Calculated results with some random noise added

A substitutional Ti impurity at the Al site (TiAl) in wurtzite aluminum nitride (P63mc) was studied in approximate HSE06 hybrid DFT, where its transition level above valence band (+1/0) equals 3.52 eV.

Mg on Hf's site next to interstitial H in monoclinic HfO2 (P21/c) was studied in approximate HSE06 hybrid DFT, where its transition level above valence band (-1/-3) equals 4.64 eV.

A substitutional Mg impurity at the Zr site (MgZr) in monoclinic zirconia (P21/c) was studied in approximate HSE06 hybrid DFT, where its transition level above valence band (0/-2) equals 1.55 eV.

The C-vacancy pair (CO–VO) in ordered Hf0.5Zr0.5O2 (Pc) (long-range-ordered alloy) was studied in approximate HSE06 hybrid DFT, where its transition level above valence band (0/-2) equals 4.57 eV.

The Ga-Sn pair (GaSi–SnSi) in quartz (silica) (P3221) was studied in approximate HSE06 hybrid DFT (remark: some electrons of Ga_Si–Sn_Si(-2) may be the host's own), where its transition level above valence band (-1/-2) equals 7.62 eV.

Within approximate HSE06 hybrid DFT, the Mg-H pair (Mg_{Al}–H_{i}) in rhombohedral lanthanum aluminate (R-3c) is found to have a transition level above valence band (0/-2) of 4.19 eV.

The Li-Zn pair (LiGa–ZnGa) in hexagonal gallium nitride was studied in approximate HSE06 hybrid DFT, where its transition level above valence band (-1/-2) equals 1.11 eV.

Within approximate HSE06 hybrid DFT, the Ga-O pair (GaAs–OAs) in zinc-blende gallium arsenide is found to have a transition level above valence band (0/-1) of 0.78 eV.

Mg on Ga's site next to Zn on Ga's site in beta-Ga2O3 (C2/m) was studied in approximate HSE06 hybrid DFT (remark: the host may rearrange around Mg_Ga–Zn_Ga(+1)), where its transition level above valence band (+1/0) equals 0.86 eV.

The C-Mg pair (CN–MgB) in hexagonal boron nitride was studied in approximate HSE06 hybrid DFT (remark: C_N–Mg_B(-1) has rearranged away from the named sites), where its transition level above valence band (0/-1) equals 2.6 eV.

Within approximate HSE06 hybrid DFT, Si on Hf's site next to Ti on Hf's site in HfSiO4 (I41/amd) (remark: the host may rearrange around Si_Hf–Ti_Hf(+2)) is found to have a transition level above valence band (+2/+1) of 0.23 eV.

F on O's site next to interstitial H in wurtzite BeO (P63mc) was studied in approximate HSE06 hybrid DFT, where its transition level above valence band (0/-2) equals 7.93 eV.

Within approximate HSE06 hybrid DFT, the Si-Si pair (SiAl–SiAl) in θ-alumina (C2/m) is found to have a transition level above valence band (+2/0) of 6.1 eV.

A carbon divacancy (VC–VC) in 4H-silicon carbide (P63mc) was studied in approximate HSE06 hybrid DFT, where its transition level above valence band (+4/+3) equals 0.82 eV.

Within approximate HSE06 hybrid DFT, the N-Si pair (NO–SiIn) in cubic indium oxide is found to have a transition level above valence band (+4/+3) of 1.29 eV.

Zn at a substitutional site (ZnSi) in silicon-I was studied in approximate HSE06 hybrid DFT (remark: at or just beyond a band edge in HSE06), where its transition level above valence band (+1/0) equals -0.13 eV.